Machine-learning estimates, not calculations

Within ML-estimated r2SCAN, V_Ti-mediated B_Ti diffusion in orthorhombic TiSi₂ (#70) (C54) is found to have a migration barrier of 3.66 eV. P on N's site next to Y on Ga's site in wurtzite GaN (P63mc) was studied in estimated HSE06 (remark: shallow levels aren't counted), where its transition level above valence band (+1/0) equals 0.42 eV. The N interstitial paired with a Ta-on-In substitution (Nᵢ–Ta_In) in monoclinic InGaZnO₄ (#10) (an ordered alloy) was studied in ML-estimated HSE06 (remark: shallow levels aren't counted), where its transition level above valence band (+3/+2) equals 0.91 eV. Substitutional Zn paired with substitutional Ge (ZnC–GeC) in diamond (C) was studied in surrogate HSE06 (remark: shallow levels aren't counted), where its transition level above valence band (-1/-2) equals 4.4 eV. Interstitial Te (Teᵢ) diffusion in rhombohedral Al₂O₃ (#167) (corundum, net charge 0) was studied in ML-predicted r2SCAN, where its migration barrier equals 1.55 eV. Within surrogate HSE06, a Ca-on-Si substitution paired with a Bi-on-Si substitution (CaSi–BiSi) in zinc-blende Si₀.₅Ge₀.₅ (an ordered alloy) is found to have a binding energy (positive if they attract) (between neutral defects) of 1.13 eV. Within ML-estimated HSE06, the O self-interstitial paired with the Li interstitial (Oᵢ–Liᵢ) in monoclinic HfO₂ (#14) is found to have a binding energy (positive if they attract) (Li_i(+1) + O_i(+1) → Li_i–O_i(+2)) of -0.06 eV. Within estimated HSE06, the Cr interstitial paired with a Be-on-La substitution (Crᵢ–Be_La) in hexagonal La₂O₃ (remark: shallow levels aren't counted) is found to have a transition level above valence band (+3/+2) of 1.89 eV. A Sc vacancy paired with a Sc vacancy (VSc–VSc) in cubic Sc₂O₃ (#206) was studied in surrogate HSE06 (remark: shallow levels aren't counted), where its transition level above valence band (-3/-4) equals 2.71 eV. Within surrogate HSE06, interstitial Hf (Hfᵢ) diffusion in Ge (singly positive) is found to have a migration barrier of 1.94 eV. Mn on Hf's site next to a vacancy of Zr in HfZrO4 (Pc) (an ordered alloy) was studied in surrogate HSE06, where its binding energy (positive if they attract) (Mn_Hf(0) + v_Zr(0) → Mn_Hf–v_Zr(0)) equals 0.59 eV. A Si vacancy paired with an In-on-C substitution (VSi–InC) in 4H-SiC was studied in estimated HSE06, where its binding energy (positive if they attract) (between neutral defects) equals 4.87 eV. A W-on-Zn substitution paired with a Mn-on-Zn substitution (WZn–MnZn) in zinc-blende ZnS was studied in surrogate HSE06 (remark: shallow levels aren't counted), where its transition level above valence band (+1/0) equals 2.11 eV. Within ML-HSE06, substitutional Pd paired with substitutional Pd (PdSi–PdSi) in Si is found to have a binding energy (positive if they attract) (Pd_Si(0) + Pd_Si(0) → Pd_Si–Pd_Si(0)) of 1.27 eV. Al on In's site next to interstitial Na in bixbyite In2O3 (Ia-3) was studied in surrogate HSE06, where its binding energy (positive if they attract) (Al_In(0) + Na_i(+1) → Al_In–Na_i(+1)) equals 0.22 eV. Within surrogate HSE06, a K-on-W substitution paired with a Ga-on-Se substitution (KW–GaSe) in 2H-WSe₂ is found to have a binding energy (positive if they attract) (Fermi level at mid-gap) of 1.17 eV. Hf on Ga's site next to Sc on Ga's site in zinc-blende GaSb (F-43m) was studied in ML-predicted HSE06, where its binding energy (positive if they attract) (Fermi level at mid-gap) equals 0.04 eV. W on Cd's site next to interstitial Fe in zinc-blende CdTe (F-43m) was studied in estimated HSE06, where its binding energy (positive if they attract) (between neutral defects) equals 0.35 eV. Interstitial Br (Brᵢ) diffusion in tetragonal GeO₂ (#136) (rutile, triply positive) was studied in ML-estimated HSE06, where its migration barrier equals 1.56 eV. A Mg-on-Ga substitution paired with an Ag-on-Ga substitution (MgGa–AgGa) in GaAs was studied in ML-HSE06, where its binding energy (positive if they attract) (Fermi level at the valence band's top) equals 0.19 eV. A Mn-on-Al substitution paired with a Ca-on-Al substitution (MnAl–CaAl) in AlN was studied in surrogate HSE06 (remark: shallow levels aren't counted), where its transition level above valence band (-1/-2) equals 3.11 eV. Within estimated HSE06, a Ti-on-Zr substitution paired with a Be-on-Zr substitution (TiZr–BeZr) in baddeleyite (ZrO₂) is found to have a binding energy (positive if they attract) (Be_Zr(+1) + Ti_Zr(0) → Be_Zr–Ti_Zr(+1)) of 0.34 eV. V_Rh-mediated Pt_Rh diffusion in Rh was studied in ML-r2SCAN, where its migration barrier equals 1.92 eV. Within estimated HSE06, a P-on-Si substitution paired with a Be-on-Si substitution (PSi–BeSi) in β-Si₃N₄ is found to have a binding energy (positive if they attract) (Be_Si(-1) + P_Si(+1) → Be_Si–P_Si(0)) of 0.9 eV. Within ML-estimated HSE06, a Sr-on-Ti substitution paired with a Sn-on-Ti substitution (SrTi–SnTi) in rutile TiO₂ is found to have a binding energy (positive if they attract) (between neutral defects) of 0.03 eV. Interstitial H next to interstitial Li in alpha-quartz SiO2 (P3221) was studied in ML-estimated HSE06, where its binding energy (positive if they attract) (H_i(-1) + Li_i(+1) → H_i–Li_i(0)) equals 1.91 eV. A Ga vacancy paired with a B-on-Ga substitution (VGa–BGa) in β-Ga₂O₃ (#12) was studied in surrogate HSE06 (remark: shallow levels aren't counted), where its transition level above valence band (+1/-1) equals 1.43 eV. Interstitial Sn (Snᵢ) diffusion in cubic Cu₂O (#224) (cuprite, net charge +4) was studied in ML-estimated r2SCAN, where its migration barrier equals 1.12 eV. Within estimated HSE06, interstitial In (Inᵢ) diffusion in ZnO (singly positive) is found to have a migration barrier of 0.79 eV. Within ML-estimated HSE06, an Y-on-In substitution paired with a Be-on-In substitution (YIn–BeIn) in InP is found to have a binding energy (positive if they attract) (Be_In(-1) + Y_In(0) → Be_In–Y_In(-1)) of 0.1 eV. A Si-on-W substitution paired with a La-on-W substitution (SiW–LaW) in tungstenite (WS₂) (#194) was studied in ML-predicted HSE06 (remark: shallow levels aren't counted), where its transition level above valence band (-2/-3) equals 1.45 eV. Within surrogate HSE06, interstitial Ga (Gaᵢ) diffusion in AlAs (singly negative) is found to have a migration barrier of 1.15 eV.